These calculated values have been blurred a little, so none is exact

With approximate hybrid DFT (HSE06), we obtain for the scandium–scandium complex (ScSi–ScSi) in 4H-carborundum a pair binding energy (energy cost of separating the pair) for E$_{F}$ at midgap of -0.62 eV.
With approximate hybrid DFT (HSE06), we obtain for the germanium–oxygen complex (GeGa–ON) in gallium(III) nitride (GaN) an ε(2+/0) − E$_{v}$ of 2.45 eV.